Machine-learning estimates, not calculations

Formula & Space group & System & Functional & Remark & Result \\
\hline
bixbyite In2O3 & - & Si occupying one In site and Ca at a site normally held by In on neighbouring sites & ML-predicted HSE06 & shallow levels aren't counted & transition level for +2/+1 relative to the VBM 0.36 eV \\
rutile GeO2 & - & I in place of one O atom paired with a vacant Ge site & ML-predicted HSE06 & shallow levels aren't counted & ε(+3/+2) above the valence band maximum 0.93 eV \\
α-Al2O3 & R-3c & complex of Cl at a site normally held by O and a single Li atom replacing Al at nearest-neighbour separation & estimated HSE06 & shallow levels aren't counted & transition level above valence band (+1/0) 1.26 eV \\
β-Ga2O3 & - & Re_Ga-Ni_i complex & estimated HSE06 & shallow levels aren't counted & position of the +2/+1 level above the VBM 2.9 eV \\
diamond-cubic Ge & Fd-3m & one C atom in an interstitial position paired with one S atom in place of a host Ge atom at nearest-neighbour distance & ML-estimated HSE06 & shallow levels aren't counted & ε(+1/0) − E_V 0.01 eV \\
α-quartz SiO2 & P3221 & vacancy left by a missing Si atom immediately neighbouring C occupying one O site & ML-predicted HSE06 & shallow levels aren't counted & transition level above valence band (0/-1) 4.58 eV \\
wurtzite AlN & P63mc & complex of Hf in place of one Al atom and interstitial Li & estimated HSE06 & shallow levels aren't counted & 0/-1 charge-state transition energy above the VBM 5.23 eV \\
bixbyite Y2O3 & - & Zn_Y substitution beside a C_O substitution & surrogate HSE06 & shallow levels aren't counted & -1/-2 level relative to the VBM 3.89 eV \\
diamond & - & F substituting for C with one K atom in an interstitial position as its nearest neighbour & estimated HSE06 & shallow levels aren't counted & ε(-1/-2) referenced to the valence band edge 5.04 eV \\
zinc-blende CdTe & - & Cr atom at an interstitial site beside Br in place of one Te atom & ML-HSE06 & shallow levels aren't counted & ε(+3/+2) above the valence band maximum 0.01 eV \\
c-BN & - & one C atom in place of a host B atom immediately neighbouring Ca occupying one B site & ML-estimated HSE06 & shallow levels aren't counted & ε(0/-2) referenced to the valence band edge 5.52 eV \\
2H-MoS2 & - & C substituting for S paired with one Si atom in place of a host Mo atom at nearest-neighbour distance & ML-predicted HSE06 & shallow levels aren't counted & 0/-1 charge-state transition energy above the VBM 0.34 eV \\